Approximate values: calculated results with some random noise added.

Estimated migration barrier (along [0 0 1]) for Pd migration by the interstitial mechanism in Si2N2O (Cmc21, orthorhombic, charge +1, unpaired electrons: 1) (approximate hybrid DFT (HSE06)): 0.5 eV.
Question: For interstitial Hf diffusion in β-Ga2O3 (C2/m, #12, q=+4) (remark: In r2SCAN a form with the displaced host atom further from the guest, or the host further rearranged, lies up to 0.4 eV below the lowest compact form), what is the migration barrier (along [0 0 1]) in approximate DFT (r2SCAN)? Answer: about 1.43 eV.
The approximate hybrid DFT (HSE06) result for the migration barrier (within the (0 0 1) plane) of interstitial Br diffusion in hexagonal BN (P6_3/mmc, #194, q=-1) is 0.7 eV.
Here the migration barrier (in all three dimensions) for interstitial H diffusion in diamond-cubic Si (Fd-3m, #227, q=-1) is given by approximate hybrid DFT (HSE06) as 0.66 eV.
Question: For interstitial C diffusion in rocksalt ZrN (Fm-3m, #225), what is the migration barrier (in all three dimensions) in approximate DFT (r2SCAN)? Answer: about 2.37 eV.
Approximate hybrid DFT (HSE06) migration barrier (in all three dimensions) for interstitial Ni diffusion in zincblende ZnS (F-43m, #216, q=0): 0.92 eV.
The value we adopt for the approximate DFT (r2SCAN) migration barrier (within the (0 0 1) plane) of interstitial Pd diffusion in wurtzite GaN (P6_3mc, #186, q=+2, unpaired electrons: 2) (remark: If the spin changes on the way, to 0 unpaired electrons, the barrier in r2SCAN could be as low as 0.41 eV; If the spin changes on the way, to 0 unpaired electrons, the barrier in HSE06 could be as low as 0.44 eV) is about 0.9 eV.
At the approximate DFT (r2SCAN) level, the migration barrier (within the (0 0 1) plane) for interstitial Sn diffusion in hexagonal La2O3 (P-3m1, #164, q=0) is about 0.5 eV.
Evaluating the migration barrier (within the (0 0 1) plane) for F migration by the interstitial mechanism in BeO (P63mc, wurtzite, charge -1) with approximate hybrid DFT (HSE06) gives about 0.4 eV.
The approximate DFT (r2SCAN) functional places the migration barrier (within the (0 0 1) plane) for Si-vacancy-assisted migration of Si-site Al in 4H-SiC (P6_3mc, #186, q=-2, unpaired electrons: 3) (remark: The lowest form has the vacancy as far from the guest as the definition allows, so they may repel, and be kept together only by the definition; If the spin changes on the way, to 1 unpaired electrons, the barrier in r2SCAN could be as low as 3.64 eV) at about 3.75 eV.
